Learned estimates of DFT results for possibly hypothetical materials:

[ML-r²SCAN] As1 Na1 O6 Pu1 (space group P-1): hole mass = 10.7 m0
[ML-r2SCAN+U+rVV10] Cl5 K2 V1 (space group P4/mmm): hole mass = 8.3 m0
[ML-r2SCAN+rVV10] Cl2 S2 Zr1 (space group C2/m): hole mass = 2.49 m0
[ML-r2SCAN+U] F6 Mg1 S1 (space group R-3): hole mass = 7.3 m0